Approximate values: calculated results with some random noise added.

Estimated migration barrier for 3D diffusion for Zn migration by the interstitial mechanism in GaP (F-43m, zinc-blende, charge 0) (approximate DFT-r2SCAN): 1.01 eV.
In this work, the GB segregation energy E_seg per defect for the Mo Σ5(310) GB with a vacancy at its small-volume site (3× supercell) at the approximate DFT-r2SCAN level is -0.9 eV.
Applied to diffusion of the Ta_Rh-Va_Rh complex in fcc elemental rhodium (Fm3̄m, cubic), approximate DFT-r2SCAN gives the energy required to form a vacancy as about 1.72 eV.
Here the 2D migration barrier in the (0 0 1) plane for interstitial chromium (Crᵢ) diffusion in hexagonal boron nitride (P6₃/mmc, hexagonal, +1 charge state, unpaired electrons: 5) is given by approximate DFT-r2SCAN as 0.18 eV.
With the approximate r²SCAN+rVV10 with HSE06 band edges functional, the valence band offset of PdSe₂ with respect to HfS₂ for HfS₂/PdSe₂ bilayer (remark: this method failed a lab check: barrier for holes) works out to about 0.82 eV.
For a defect pair of a calcium dopant on a zirconium site and a carbon dopant on an oxygen site (Ca_Zr–C_O) in monoclinic zirconium(IV) oxide (P2₁/c, monoclinic) (remark: the host may rearrange around C_O–Ca_Zr(+1)), we find the approximate DFT-HSE06 metastable donor level (+1/0) below E_c to be 1.7 eV.
The approximate r²SCAN with HSE06 band edges prediction for the barrier height Φ_Bp of a VRh₃/H-terminated diamond(001) Schottky contact (remark: this method failed its lab check) is about 0.8 eV.
The approximate DFT-HSE06 result for the binding energy E_b (energy released on pairing) for In_Hf[0] + Sc_Hf[-1] ⇌ (In_Hf-Sc_Hf)[-1] of a defect pair of a scandium dopant on a hafnium site and an indium dopant on a hafnium site (Sc_Hf–In_Hf) in monoclinic hafnium(IV) oxide (P2₁/c, monoclinic) is about 0.30 eV.
